Properties predicted by machine learning for materials that may not exist (not simulated directly):

Crystal & Space group & Case & Functional & Remark & Result \\
\hline
PuZr3Mn3Ga6Pt & P4/mmm & - & ML-r2SCAN & - & plasma frequency 2.30 eV \\
rhombohedral Hg3Al2O6 & R3m & - & ML-r2SCAN & - & mean lattice thermal conductivity with one isotope of each element at 300 K by the Boltzmann equation in r2SCAN 3.8 W/(m K) \\
hexagonal LuTa7O19 & P-6c2 & - & ML-r2SCAN & - & electronic permittivity 5.04 \\
monoclinic Y3ScTaAuC3 (010) & Cm & - & ML-r2SCAN & - & adsorption energy of F by r2SCAN -3.37 eV \\
SrAg2I6 & P-31m & - & ML-r²SCAN+U & without LO-TO splitting & top optical phonon 149 cm⁻¹ \\
Al2Mo3O12 & Pbcn & Cl on O's site & ML-HSE06 & further charges may be stable & transition level above valence band (+1/0) 3.58 eV \\
MoN/a-HfO2 stack, with 7 interfacial O atoms per nm² & - & - & ML-r2SCAN & a learned potential made the glass & unrelaxed work of separation 3.71 J/m² \\
Pt3HfAg8 & P3m1 & - & ML-r2SCAN & - & energy of formation -0.15 eV per atom \\
amorphous Sn76Zn17C7 oxide & - & - & ML-r2SCAN & a learned potential made the glass & static dielectric constant 14.3 \\
tetragonal Na2V3O8 & P4bm & - & ML-r2SCAN & - & electronic permittivity 3.61 \\
PbSnO3/BiSc0.75Al0.25O3 interface on Ba0.5Pb0.5ZrO3(001) & - & - & an ML model of a dielectric-dependent hybrid with spin–orbit coupling & this method failed a lab check & electron barrier from the first layer into the second 0.41 eV \\
NiPt6Zn & P4/mmm & - & ML-r2SCAN & - & energy of formation -0.22 eV per atom \\
orthorhombic bismuth calcium niobate (CaBi2Nb2O9) & Cmc21 & - & ML-r2SCAN & without LO-TO splitting & top optical phonon 903 cm⁻¹ \\
tetragonal La2Ni4ZnGe3 & P-4m2 & - & ML-r2SCAN & - & shear modulus 39.5 GPa \\
monolayer MoSe2 on In(001) & - & - & ML-r²SCAN+rVV10 with HSE06 band edges & this method failed a lab check & electron barrier 0.53 eV \\
P213 FeSi(110) on Pa-3 PtAs2(110), fit 2 & - & - & ML-r²SCAN+rVV10 & this method failed a lab check & work of separation 2.68 J/m² \\